Learned estimates of DFT results for materials that may not exist.

[ML-DFT-r2SCAN] Fe6Gd5P3O24 (space group P-4m2): electronic permittivity by r2SCAN = 4.6
[ML-r²SCAN and HSE06] YMgAuO3 (space group P3): electronic permittivity = 4.5
[ML-DFT-r2SCAN] C2H3AgN3O4Re (space group P1): electronic permittivity by r2SCAN = 3.2
[ML-DFT-HSE06] In2ScErO6 (space group R3): electronic permittivity = 4.0
[ML-DFT-r2SCAN] MgBi2Te4 (space group Fd-3m): electronic permittivity by r2SCAN = 12
[ML-DFT-HSE06] GaTlCs2F6 (space group Fm-3m): electronic permittivity = 2.5
[ML-DFT-HSE06] Cu2ScKB2Se6 (space group P-3): electronic permittivity = 5.4
[ML-r²SCAN and HSE06] LaTcO5 (space group Cc): electronic permittivity = 3.7
[ML-DFT-HSE06] ZnSr2SeO6 (space group Fm-3m): electronic permittivity = 3.9
[ML-r²SCAN+U and HSE06] K3Mo2O8 (space group C2): electronic permittivity = 2.6
[ML-DFT-HSE06] TiCr2MgO6 (space group R3): electronic permittivity = 4.8
[ML-DFT-r2SCAN] ordered BiSe0.5S1.5 (space group Cmc2_1): electronic permittivity by r2SCAN = 12
[ML-DFT-HSE06] LiInPaCl6 (space group P-31c): electronic permittivity = 3.1
[ML-PBE0] Sc3CuO6 (space group Imma): electronic permittivity = 4.9
[ML-r²SCAN and HSE06] IrSiSe (space group P21/c): electronic permittivity = 13
[ML-DFT-r2SCAN] Cd3BeS4 (space group I-42m): electronic permittivity by r2SCAN = 5.4
[ML-DFT-r2SCAN] Bi3SbTe4 (space group Cmc2_1): electronic permittivity by r2SCAN = 29
[ML-r²SCAN and r²SCAN+rVV10] phosphorus pentasulfide (space group P2_1/m): electronic permittivity = 4.7
[ML-DFT-r2SCAN] ErScB2O6 (space group R-3): electronic permittivity by r2SCAN = 3.4
[ML-DFT-HSE06] TaInBa4O8 (space group Cmmm): electronic permittivity = 3.9
[ML-DFT-HSE06] Ta2Zn2O7 (space group Fd-3m): electronic permittivity = 4.7
[ML-DFT-r2SCAN] lanthanum phosphate (space group I4_1/a): electronic permittivity by r2SCAN = 3.4
[ML-DFT-r2SCAN] AuRbO (space group I4/mmm): electronic permittivity = 3.7
[ML-r²SCAN and r²SCAN+rVV10] Bi2CaO4 (space group C2/m): electronic permittivity = 4.9